ML-HSE06 predicts that the (32-51) surface of Sr3Mg3Al4Se12 (R3c) (from the bulk band edges) has an IP of 6.37 eV.
an ML model of a dielectric-dependent hybrid with spin–orbit coupling predicts that the K0.5Na0.5TaO3/LaAl0.5Sc0.5O3 heterojunction grown on LaGaO3(001) (remark: this method failed a lab check) has a valence band discontinuity ΔEv (positive if higher in the first layer) of -0.18 eV.
ML-HSE06 gives a missing Te atom in Tm3MgAlAg3BiTe10 (Imma, No. 74) (remark: further charges may be stable; 4f levels left out) a (+1/0) charge transition level above the VBM of 0.69 eV.
ML-r2SCAN+rVV10 with HSE06 band edges predicts that Fd-3m C(110) on Fm-3m Rb2SnCl6(110) has a valence band discontinuity ΔEv (positive if higher in the film) of 1.43 eV.
ML-HSE06 with spin–orbit coupling predicts that the InP/In0.9375Al0.0625As heterojunction grown on GaSb(001) (remark: this method failed a lab check) has a conduction band discontinuity ΔEc (positive if higher in the second layer) of -0.38 eV.
ML-HSE06 with spin–orbit coupling predicts that the Zn0.375Cd0.625Se/Zn0.25Cd0.125Mg0.625Se heterojunction grown on GaAs(110) (remark: this method failed a lab check) has a valence band discontinuity ΔEv (positive if higher in the first layer) of 0.57 eV.
ML-r2SCAN+rVV10 gives Ti3CdHClO6 (P4/mmm, No. 123) a bulk modulus K of 78 GPa.
ML-r2SCAN+rVV10 with HSE06 band edges gives the Si3N4(10−10) (β-silicon nitride type)–Ir(111) interface a barrier height ΦBn of 3.98 eV.
ML-r2SCAN+rVV10 with HSE06 band edges gives the AgGaSe2(101)/Ge(110) heterointerface, fit 2 a valence band discontinuity ΔEv (positive if higher in the film) of -1.08 eV.
ML-r²SCAN predicts that ordered Ga0.25Al0.75N (10-10) (P6_3mc, No. 186) has a surface formation energy of 2.26 J/m^2.
ML-r2SCAN+rVV10 gives double-layer TiO2Cl2 (remark: this method failed a lab check) a W_sep of 0.205 J/m^2.
ML-r²SCAN predicts that Sc2HfCO2 (P6_3/mmc, No. 194) has a predicted band gap Eg of 0.00 eV.
ML-r2SCAN with HSE06's shift predicts that amorphous Si63In20B17 oxide (remark: a learned potential made the glass; this method failed a lab check) has a predicted Tauc-plot optical bandgap of 4.79 eV.
ML-r²SCAN gives a neutral missing S atom in ordered MgSe0.8S0.2 (Immm, No. 71) (S-rich conditions) an E_f of 4.72 eV.
ML-r2SCAN+rVV10 gives a-In–As–Se (6 at.% In, 11 at.% As and 83 at.% Se) (remark: a learned potential made the glass) a ΔEf of -0.03 eV per atom.
ML-r2SCAN with HSE06 band edges predicts that ZnTe(110) covered by V2B3 (remark: this method failed a lab check) has a barrier height ΦBn of 0.99 eV.